The numbers that follow are not calculations or measurements: all are machine-learned estimates of what the specified method would give. Some random noise has been added.

In this work, the E_bind for neutral pair from neutral constituents (energy cost of separating the pair) for a boron–titanium defect pair (B_i–Ti_i) in hexagonal La2O3 at the ML-estimated HSE06 level is 2.21 eV.
The impurity-modified work of separation that ML-estimated r2SCAN assigns to Au(111) on Re-ended ReB2(0001) with S impurities at 9.8e14 cm⁻² between them (remark: not checked against measurements) is about 0.01 J m-2.
Next is the dopant-decorated vacancy Sn4V in diamond-cubic Ge with C at an interstitial site attached, where ML-estimated HSE06 puts the interstitial trapping energy (energy before capture minus energy after, neutral charge states throughout) at 3.9 eV.
The ML-estimated HSE06 result for the binding energy (neutral pair from neutral constituents, positive = bound) of a vacancy of Sr next to Ag on Sr's site in tetragonal SrTiO3 (I4/mcm) is -0.8 eV.
The table lists the ML-estimated HSE06 binding energy of the complex (neutral pair from neutral constituents, > 0 is attractive) for Cu in an interstitial position complexed with Nb in an interstitial position in B3 aluminum arsenide as about 0.6 eV.
Within the ML-estimated HSE06 approximation, the E_b (neutral defects, positive = bound) for interstitial Ag next to interstitial Sc in zinc-blende ZnS (F-43m) takes the value about 1.00 eV.
The ML-estimated HSE06 result for the association energy (positive if bound) for neutral defects of P on In's site next to interstitial S in InGaZnO4 (P2/m, an ordered alloy) is 2.89 eV.
Estimated binding energy Eb (neutral pair from neutral constituents, isolated defects minus complex) for vanadium incorporated on the Si sublattice adjacent to In incorporated on the Ge sublattice in zinc blende Si₀.₅Ge₀.₅ (ordered arrangement of the alloy atoms) (ML-estimated HSE06): about 0.7 eV.
For one Be atom in place of a host Si atom where LaB6 meets Si(100) (remark: an idealized interface), we find the ML-estimated r2SCAN segregation energy per atom (most stable interface position minus a position inside the semiconductor) to be -2.3 eV.
When an interstitial Fe atom bound to a dopant-vacancy complex of composition Al4V in diamond-cubic germanium (Fd-3m) is treated with ML-estimated HSE06, the trap binding energy (last interstitial only, all species neutral, positive if trapped) is 2.1 eV.
This section concerns Se_N–Feᵢ in beta-Si₃N₄, whose binding energy Eb for neutral defects (> 0 is attractive) in ML-estimated HSE06 is 0.4 eV.
